# Values estimated by a neural network for possibly hypothetical materials (not calculations)

* amorphous Si0.75Y0.16Al0.09O1.88: ML-r²SCAN+rVV10 (remark: a learned potential made the glass) Young's modulus 73 GPa